# Predictions of a model fitted to DFT for known or invented materials

rubidium trichlorostannate (space group No. 62) was studied in ML-r2SCAN+rVV10, averaged at 300 K, where its ⟨mh*⟩ equals 0.92 m₀.
Within ML-r2SCAN+rVV10, NaCsTiTe₃ (space group No. 62) is found to have an effective mass of electrons of 1.86 m₀.
Within ML-r2SCAN+rVV10, BiAlTeI₄ (space group No. 82) (remark: without LO-TO splitting) is found to have a highest optical phonon frequency at Γ of 349 1/cm.
Within ML-HSE06 hybrid DFT, TiCrO₅ (space group No. 2) is found to have a static dielectric constant ε0 of 25.7.
Within ML-r2SCAN meta-GGA, the (100) surface of NdMoN3 (space group Pna21) (remark: 4f levels left out) is found to have an ionization potential of 5.48 eV.
The (0001) surface of Ti2Se3S (space group P-3m1) was studied in ML-r2SCAN+rVV10, where its specific surface energy equals 0.16 J/m2.
Within ML-HSE06 hybrid DFT, niobium substituting for zinc (Nb_Zn) in zinc silicon nitride (space group No. 7) (remark: further charges may be stable) is found to have a donor level (+/0) above Ev of 3.43 eV.
the Ga₀.₇₅Al₀.₂₅As/GaSb₀.₄₃₇₅P₀.₅₆₂₅ heterojunction on a (110) Ge substrate was studied in ML-HSE06 with spin–orbit coupling (remark: this method failed a lab check), where its VBO (first layer relative to the second layer) equals -0.47 eV.